Estimates, from a fitted model

Table. ML-estimated workfunction [eV].
F: 6.5
CsS$_{2}$ (space group P-3m1, #164): 3.6
La0.11Ca0.89B6: 2.8
Fe$_{0.8958}$B$_{0.0471}$O: 4.6
Ce0.2Nd0.8 (space group Fm-3m): 3.1
BaZnBiF: 3.5
SrCo: 2.4
Eu0.05Ca0.95: 2.8
TlTbSe$_{2}$: 3.9